ML-r2SCAN and r2SCAN+rVV10 gives CaBi4S7 (No. 12) a static dielectric constant ε0 of 61. ML-r2SCAN+U and HSE06 predicts that CoBiPPdO6 (Pc) has a static dielectric constant ε0 of 19. ML-r2SCAN and HSE06 gives Ba2YAmO6 (No. 225) a static dielectric constant ε0 of 27. ML-r2SCAN and r2SCAN+rVV10 gives CaAu(BF4)F6 (No. 148) a static dielectric constant ε0 of 4.2. ML-r2SCAN+U and HSE06 gives NiPtO3 (R3c) a static dielectric constant ε0 of 11. ML-r2SCAN+U, with HSE06's ε∞ predicts that GaCr2V3O12 (No. 12) has a static dielectric constant ε0 of 20. ML-r²SCAN gives Cd2Si2AsP3 (No. 5) a static dielectric constant ε0 of 12. ML-r²SCAN predicts that SmCuS2 (P21/c) has a static dielectric constant ε0 of 18.